At the ML-DFT (r2SCAN) level, amorphous 74.2TiO2-25.8Nb2O5 (mol%) (remark: a learned potential made the glass) shows a static dielectric constant ε_0 of 28.7.

According to ML-hybrid DFT (HSE06), the Ca1 S16 Zn15 (0001) surface in P3m1, No. 156 (from the bulk band edges) has an IP of 6.44 eV.

According to ML-r2SCAN+rVV10, quasi-harmonic to first order, Al1 Cs1 Te2 in I-42d, No. 122 has a r²SCAN orientation-averaged coefficient of linear thermal expansion at room temperature of 18.9 ×10⁻⁶ K⁻¹.

At the ML-r2SCAN+rVV10 with HSE06 band edges level, the magnesium oxide (100) (Fm-3m)/lead selenide (110) (Fm-3m) heterojunction shows a barrier height for holes going from MgO to PbSe of -1.83 eV.